Learned estimates of DFT results for materials that may not exist (not simulated directly):

Al2 Cu1 Na1 S4 in P-3
functional: ML-r2SCAN meta-GGA
B<sub>0</sub>: 49.5 GPa

O9 S3 Sc2 in P6<sub>3</sub>/m, point defect S<sub>i</sub>, at the chemical potential limit most favorable to the defect
functional: ML-r²SCAN with HSE06 band edges
remark: further charges may be stable
formation energy ΔE<sub>f</sub> with the Fermi level at the center of the bandgap: 2.49 eV

ErNaW2O8 in C2/m
functional: ML-r2SCAN meta-GGA
ε(0): 13.0

CaZn5Al7 in Imm2
functional: ML-r2SCAN meta-GGA
predicted electronic band gap: 0.00 eV